Formula  Symmetry  System  Functional  Result
(0001) Zr2Rh3Ga surface  R-3m, no. 166  -  an ML model of the study of adsorption in HSE06 (starting from r2SCAN's structures)  CO adsorption energy (HSE06) -2.10 eV
(0 0 1) LaPd2Sn surface  Pnma, no. 62  -  ML-RPBE  adsorption energy of atomic hydrogen at the GGA-RPBE level -0.25 eV
(1 1 1) CaNiRh6 surface  Fm-3m, no. 225  -  ML-RPBE  DFT-RPBE CO adsorption energy -2.14 eV
(2 0 -1) Zr6C5 surface  C2/m, no. 12  -  an ML model of the study of adsorption in HSE06+D4 (starting from r2SCAN's structures)  O adsorption energy (HSE06+D4) -2.65 eV
(01-12) Sc4Ta3C7 surface  R-3m, no. 166  -  an ML model of the study of adsorption in HSE06+D4 (starting from r2SCAN's structures)  H adsorption energy (HSE06+D4) -1.46 eV
(1 0 3) LaIr2W2 surface  I4/mmm, no. 139  -  an ML model of the study of adsorption in HSE06 (starting from r2SCAN's structures)  HSE06 adsorption energy of H -0.93 eV
(10-12) Ge2MgSn surface  P6_3/mmc, no. 194  -  an ML model of the study of adsorption in HSE06+D4 (starting from r2SCAN's structures)  Cl adsorption energy (HSE06+D4) -1.55 eV
(0 0 1) NiCo2 surface  P4/mmm, no. 123  -  ML-DFT (r2SCAN)  r²SCAN ΔE_ads(C) 1.68 eV
(0 0 1) Sr2YSc6Te10Se4 surface  Pmma, no. 51  -  ML-RPBE  DFT-RPBE CO adsorption energy -0.23 eV
Co4S  P-421c  (112) surface  an ML model of the study of adsorption in HSE06+D4 (starting from r2SCAN's structures)  C adsorption energy (HSE06+D4) 1.91 eV
(0 0 1) Mn2TiRh4Y surface  Pmmn, no. 59  -  ML-RPBE  adsorption energy of atomic oxygen at the GGA-RPBE level -0.71 eV
In2PO5  Pnnm  (011) surface  an ML model of the study of adsorption in HSE06+D4 (starting from r2SCAN's structures)  HSE06-D4 adsorption energy of H2O -1.02 eV
(10-11) Sb2Sc3Si surface  R-3m, no. 166  -  ML-RPBE  adsorption energy of atomic hydrogen at the GGA-RPBE level -0.41 eV
(0001) TiIrO4 surface  P-3m1, no. 164  -  an ML model of the study of adsorption in HSE06+D4 (starting from r2SCAN's structures)  H adsorption energy (HSE06+D4) -0.97 eV
(0 0 1) Pd3Sb surface  Pmmn, no. 59  -  ML-DFT (r2SCAN)  *NH3 adsorption energy ΔE from r2SCAN -0.62 eV
(1 0 2) GdCoAsO surface  P4/nmm, no. 129  -  ML-RPBE  DFT-RPBE CO adsorption energy -0.97 eV
(1 0 0) Sc3Ti3Al8Ni10 surface  Ama2, no. 40  -  an ML model of the study of adsorption in HSE06 (starting from r2SCAN's structures)  HSE06 adsorption energy of H -1.06 eV
Mg4Ag4Zn3  I4/mmm  (114) surface  ML-RPBE  DFT-RPBE HCOO adsorption energy -2.15 eV
ErLuIn  P63/mmc  (11-20) surface  an ML model of the study of adsorption in HSE06 (starting from r2SCAN's structures)  HSE06 adsorption energy of H -1.21 eV
(20-21) Ca3In surface  P6_3/mmc, no. 194  -  ML-RPBE  adsorption energy of atomic hydrogen at the GGA-RPBE level -0.76 eV
(0 0 1) CoNi2Sn3 surface  Cmmm, no. 65  -  ML-RPBE  adsorption energy of atomic hydrogen at the GGA-RPBE level -0.59 eV
(0001) ZrSe4 surface  P-3m1, no. 164  -  ML-RPBE  DFT-RPBE OH adsorption energy 1.60 eV
(1 0 0) Ti2CuZn5 surface  P4/mmm, no. 123  -  ML-DFT (r2SCAN)  r²SCAN ΔE_ads(F) -2.14 eV
LaTi7N8  Fm-3m  (102) surface  ML-DFT (r2SCAN)  r²SCAN ΔE_ads(O) -1.85 eV